Surrogate-model predictions

[surrogate r²SCAN] 3C-SiC, vacancy-mediated indium diffusion on the silicon sublattice, -2 charge state: migration barrier = 4.03 eV
[ML-estimated HSE] m-ZrO2, Ta_Zr–Sb_Zr pair: binding energy (positive if they attract) (between neutral defects) = 1.58 eV
[surrogate HSE] zinc-blende InP in F-43m, As on In's site next to B on In's site: binding energy (positive if they attract) (As_In(0) + B_In(0) → As_In–B_In(0)) = 0.13 eV
[ML-HSE] α-Al2O3, Sc_Al–S_O pair (remark: shallow levels aren't counted): transition level above valence band (+1/0) = 1.92 eV
[ML-estimated r²SCAN] β-Ga2O3, vacancy-mediated lanthanum diffusion on the gallium sublattice, -3 charge state: migration barrier = 2.34 eV
[ML-predicted HSE] low quartz (SiO2), Sr_Si–C_O pair: binding energy (positive if they attract) (C_O(-1) + Sr_Si(-2) → C_O–Sr_Si(-3)) = -1.29 eV
[ML-estimated HSE] monoclinic HfO2 in P21/c, vacancy of Hf next to interstitial Fe (remark: shallow levels aren't counted): transition level below conduction band (-1/-2) = 3.23 eV
[ML-estimated HSE] α-quartz GeO2, C_i–Sr_Ge pair: binding energy (positive if they attract) (Fermi level at the conduction band's bottom) = 0.32 eV
[ML-HSE] diamond cubic Si, H_i–Cu_i pair: binding energy (positive if they attract) (Cu_i(+1) + H_i(-1) → Cu_i–H_i(0)) = 1.29 eV
[surrogate HSE] wurtzite GaN in P6_3mc, #186, W_Ga–P_N pair (remark: shallow levels aren't counted): transition level above valence band (+3/+2) = 1.16 eV
[surrogate HSE] 2H-MoS2 in P6_3/mmc, #194, Si_Mo–Re_Mo pair: binding energy (positive if they attract) (Re_Mo(+1) + Si_Mo(-2) → Re_Mo–Si_Mo(-1)) = 0.84 eV
[ML-predicted HSE] 2H-WS2 in P6_3/mmc, #194, Vac_W–Se_S pair: binding energy (positive if they attract) (Fermi level at the conduction band's bottom) = 0.16 eV
[ML-HSE] wurtzite AlN in P63mc, Fe on Al's site next to Ga on Al's site: binding energy (positive if they attract) (Fermi level at the valence band's top) = 0 eV